Neural-network predictions

compound & space group & method & n(E ⊥ c) at 589 nm \\
\hline
SrCaZnHgS4 & P-4m2 & ML-r2SCAN+rVV10 shifted to the HSE06 gap & 2.51 \\
hexagonal As1 Ca2 Li2 Sb1 & P$\bar{6}$m2 & ML-r2SCAN+rVV10 shifted to the HSE06 gap & 3.49 \\
hexagonal Ba1 Gd3 O13 Si3 Y1 & P6$_{3}$ & ML-r2SCAN shifted to the HSE06 gap & 1.82 \\
tetragonal O4 Sr2 Tc1 & I4/mmm & ML-r2SCAN shifted to the HSE06 gap & 2.36 \\
K2NbOF5 & I4mm & ML-r2SCAN shifted to the HSE06 gap & 1.49 \\
CdPdO3 & R-3 & ML-r2SCAN shifted to the HSE06 gap & 3.03 \\
rhombohedral La1 Nd1 O3 & R$\bar{3}$c & ML-r2SCAN shifted to the HSE06 gap & 2.05 \\
rhombohedral K1 Np3 O12 Rb2 & R$\bar{3}$m & ML-r2SCAN shifted to the HSE06 gap & 2.18 \\
CsBiMoO4(SO4) & I-4 & ML-r2SCAN shifted to the HSE06 gap & 1.97 \\
trigonal Ba1 Ca2 Mg1 O8 Si2 & P$\bar{3}$m1 & ML-r2SCAN shifted to the HSE06 gap & 1.75 \\
rhombohedral B1 Br2 O3 Rb1 Zn2 & R32 & ML-r2SCAN shifted to the HSE06 gap & 1.62 \\
rhombohedral Br6 Gd1 Na2 Rb1 & R3 & ML-r2SCAN+rVV10 shifted to the HSE06 gap & 1.68 \\
rhombohedral O12 Sb2 W3 & R$\bar{3}$ & ML-r2SCAN shifted to the HSE06 gap & 2.16 \\
rhombohedral Ba1 Ga2 O9 Sc2 Sn1 & R$\bar{3}$ & ML-r2SCAN shifted to the HSE06 gap & 1.94 \\
trigonal Ca1 Cl2 O8 & P$\bar{3}$ & ML-r2SCAN shifted to the HSE06 gap & 1.59 \\
hexagonal C3 F2 O9 Pb3 Rb2 & P6$_{3}$/mmc & ML-r2SCAN shifted to the HSE06 gap + SOC & 1.97 \\